Estimates from a network trained on simulations for possibly hypothetical materials (not simulated directly).

SrNi2(PO4)2 (space group R-3) by ML-r2SCAN+U -> hole mass 6.4 m_e
MgPdSeO6 (space group P42nm) by ML-DD-RSH-CAM with spin-orbit coupling -> estimated band gap 2.62 eV
Co2Ir3 (space group R-3m) by ML-DFT (r2SCAN) -> energy of formation 0.05 eV/atom
La2Yb2Te5 (space group Pmc21) by ML-r2SCAN+rVV10, from the Fermi surface -> mean plasma frequency 0.35 eV
glassy Al25.2Si14.8O45N15 by ML-r2SCAN+rVV10 (remark: a learned potential made the glass) -> formation energy -2.59 eV/atom
K16Li16Ce7ThO32 (space group P3) by ML-hybrid DFT (HSE06) -> estimated band gap 3.91 eV
B9Sb8N (space group P1) by ML-DFT (r2SCAN) -> estimated band gap 0.38 eV
Sc3BS6 (space group Cmc21) by ML-r2SCAN+rVV10 (remark: without LO-TO splitting) -> top optical phonon 630 cm-1
Pnnm PtGe2(101) on P-4m2 Si3Ge(110) [diamond structure (100)] by ML-r2SCAN+rVV10 with HSE06 band edges (remark: this method failed a lab check) -> electron barrier 0.50 eV
Nb5B2S2 (space group Cmce), (101) surface by ML-DFT (r2SCAN) -> adsorption energy of O by r2SCAN -2.38 eV
glassy SiAsSe (atomic ratio Si:As:Se = 14:17:69) by ML-r2SCAN+D3 (remark: a learned potential made the glass) -> estimated gap without tail states 1.91 eV
K2TeO3 (space group C2/c), (001) surface, from the bulk band edges by ML-hybrid DFT (HSE06) -> ionization energy 5.61 eV
C6H22N4OSe3Rh (space group P-1) by ML-r2SCAN+rVV10 -> energy of formation -0.27 eV/atom
PdGa5 in contact with ZnO(0001) by ML-r2SCAN with HSE06 band edges (remark: this method failed a lab check) -> electron barrier -0.03 eV
PdThTe2 (space group P42/n) by ML-hybrid DFT (HSE06) -> estimated band gap 0.97 eV
HfNi4Zn (space group F-43m), (100) facet by ML-DFT (PBEsol) -> work function 4.62 eV
Hf2ON2 (space group I4/mmm), S_N by ML-hybrid DFT (HSE06) (remark: further charges may be stable) -> transition level above valence band (0/-1) 2.71 eV
GeS (2L) by ML-r2SCAN+rVV10 (remark: this method failed a lab check) -> work of separation 0.461 J/m²
Ba2ZnSi2O7 (space group P-421m) by ML-r2SCAN+U and HSE06 -> static permittivity 8.3
KSnTeO6 (space group R-3) by ML-r2SCAN+rVV10 -> bulk modulus 51.3 GPa
BaYAgS3 (space group C2/m), H_i by an ML model of the study of a defect (r2SCAN+rVV10, against HSE06's band edges) (remark: further charges may be stable) -> defect's formation energy in mid-gap, under the growth that favours it 1.49 eV
Gd2CoGe2 (space group C2/m) by ML-DFT (r2SCAN) -> plasma frequency 1.87 eV
C4H12O14P2Zn (space group P-1) by ML-r2SCAN+rVV10 -> mean electron mass 6.4 m_e
a-Nb0.9Ge0.1O2.45/Si gate stack by ML-r2SCAN with hybrid band edges (remark: a learned potential made the glass; this method failed a lab check) -> electron barrier 0.24 eV